Estimated by a model fitted to DFT

At the surrogate r²SCAN+rVV10 level, Pm-3m MgAu(111) on Pm-3m TaIr3(110) shows a work of separation of 3.78 J/m².
At the surrogate r²SCAN+rVV10 level, rhombohedral LaAlO$_{3}$(11-20)/TiO$_{2}$(101) (I4$_{1}$/amd) shows a work of separation of 1.43 J/m².
At the surrogate r²SCAN+rVV10 level, C2/m CoGe(110) on Fm-3m Pd(111) shows a work of separation of 3.7 J/m².
According to surrogate r²SCAN+rVV10, body-centered cubic Ta(110)/orthorhombic Nb$_{3}$B$_{4}$(101) has a work of separation of 6.42 J/m².
At the surrogate r²SCAN+rVV10 level, hexagonal Mg(10-11)/cubic ZrN(100) shows a work of separation of 1.45 J/m².
According to surrogate r²SCAN+rVV10, tetragonal FePd(001)/orthorhombic GeAsSe(001) (remark: this method failed a lab check: work of separation) has a work of separation of 1.63 J/m².
At the surrogate r²SCAN+rVV10 level, Pnma PtSi(100) on R-3m NaYS2(0001) (remark: this method failed a lab check: work of separation) shows a work of separation of 0.82 J/m².
According to surrogate r²SCAN+rVV10, hexagonal Mg(10-10)/cubic ZrB$_{12}$(100) has a work of separation of 2.7 J/m².
At the surrogate r²SCAN+rVV10 level, orthorhombic YGe$_{3}$(001)/AlB2-type YbSi$_{2}$(11-20) shows a work of separation of 1.59 J/m².
According to surrogate r²SCAN+rVV10, cubic MgPd(100)/rhombohedral RbNdO$_{2}$(10-14) (remark: this method failed a lab check: work of separation) has a work of separation of 0.95 J/m².
According to surrogate r²SCAN+rVV10, I4/mcm CuAl2(101) on P63/mmc Be(10-10) has a work of separation of 2.64 J/m².
At the surrogate r²SCAN+rVV10 level, Au(111) on a Li$_{3}$PO$_{4}$(010) substrate (remark: this method failed a lab check: a work of adhesion's change between two substrates) shows a work of separation of 0.55 J/m².